Q: What does ML-DFT-r2SCAN give for Ag<sub>2</sub>ZnZr<sub>3</sub> (P4/mmm)?
A: The Im ε<sub>inter</sub> at ħω = 5 eV is 6.74.

Task: estimate the ML-DFT-r2SCAN result for HfCr2Ru (F-43m).
Answer: Im ε<sub>inter</sub> at ħω = 5 eV 12.1

Task: estimate the ML-DFT-r2SCAN result for Pd2BiSb (P4/nmm).
Answer: Im ε<sub>inter</sub> at ħω = 5 eV 6.39

Q: What does ML-DFT-r2SCAN give for Ba<sub>2</sub>LaO<sub>6</sub>Ti (C2/c)?
A: The Im ε<sub>inter</sub> at ħω = 5 eV is 1.26.

Task: estimate the ML-DFT-r2SCAN result for Rh<sub>3</sub>Sn<sub>8</sub>Y<sub>8</sub> (I4/mcm).
Answer: Im ε<sub>inter</sub> at ħω = 5 eV 8.8

Task: estimate the ML-DFT-r2SCAN result for Hf3NiZn (Cmmm).
Answer: Im ε<sub>inter</sub> at ħω = 5 eV 8.6

Q: What does ML-DFT-r2SCAN give for TaMnW2C2 (Pmc21)?
A: The Im ε<sub>inter</sub> at ħω = 5 eV is 12.9.

Q: What does ML-DFT-r2SCAN give for Ca<sub>4</sub>Ga<sub>4</sub>Sn<sub>5</sub>Ta<sub>5</sub>Y<sub>4</sub> (Cm)?
A: The Im ε<sub>inter</sub> at ħω = 5 eV is 8.40.

Q: What does ML-DFT-r2SCAN give for AgAlIrRh<sub>3</sub>V (P-4m2)?
A: The Im ε<sub>inter</sub> at ħω = 5 eV is 6.69.

Q: What does ML-DFT-r2SCAN give for BaGaIrMg<sub>2</sub> (P4/mmm)?
A: The Im ε<sub>inter</sub> at ħω = 5 eV is 6.00.

Task: estimate the ML-DFT-r2SCAN result for Pd8SnP2 (C2/m).
Answer: Im ε<sub>inter</sub> at ħω = 5 eV 6.33

Task: estimate the ML-DFT-r2SCAN result for CaScNi2Ge2 (P-3m1).
Answer: Im ε<sub>inter</sub> at ħω = 5 eV 7.73

Task: estimate the ML-DFT-r2SCAN result for Al<sub>16</sub>Pd<sub>7</sub>Y<sub>6</sub> (Fm-3m).
Answer: Im ε<sub>inter</sub> at ħω = 5 eV 8.26

Task: estimate the ML-DFT-r2SCAN result for InIrP (Pnma).
Answer: Im ε<sub>inter</sub> at ħω = 5 eV 11.3

Task: estimate the ML-DFT-r2SCAN result for AgGa<sub>3</sub> (P4/mmm).
Answer: Im ε<sub>inter</sub> at ħω = 5 eV 2.09

Task: estimate the ML-DFT-r2SCAN result for NiPdSn<sub>4</sub> (P4/mmm).
Answer: Im ε<sub>inter</sub> at ħω = 5 eV 7.41

Task: estimate the ML-DFT-r2SCAN result for PbRbTl (Cm).
Answer: Im ε<sub>inter</sub> at ħω = 5 eV 3.07

Q: What does ML-DFT-r2SCAN give for Rh<sub>2</sub>SbSi (P4/mmm)?
A: The Im ε<sub>inter</sub> at ħω = 5 eV is 10.1.

Task: estimate the ML-DFT-r2SCAN result for AlHfPt<sub>2</sub> (P4/mmm).
Answer: Im ε<sub>inter</sub> at ħω = 5 eV 10.7

Q: What does ML-DFT-r2SCAN give for Ba<sub>2</sub>Dy<sub>3</sub>Re<sub>6</sub>RhY<sub>4</sub> (R-3m)?
A: The Im ε<sub>inter</sub> at ħω = 5 eV is 6.75.

Q: What does ML-DFT-r2SCAN give for As<sub>2</sub>Cu<sub>2</sub>U (P-3m1)?
A: The Im ε<sub>inter</sub> at ħω = 5 eV is 9.4.

Task: estimate the ML-DFT-r2SCAN result for Pd4GeSb (Pnma).
Answer: Im ε<sub>inter</sub> at ħω = 5 eV 7.25

Task: estimate the ML-DFT-r2SCAN result for GeLa<sub>2</sub>Rh<sub>4</sub>Si<sub>3</sub> (P-4m2).
Answer: Im ε<sub>inter</sub> at ħω = 5 eV 8.07

Task: estimate the ML-DFT-r2SCAN result for Co<sub>6</sub>Ge<sub>7</sub>Ho<sub>3</sub>La<sub>3</sub>Mg<sub>3</sub> (Cccm).
Answer: Im ε<sub>inter</sub> at ħω = 5 eV 9.2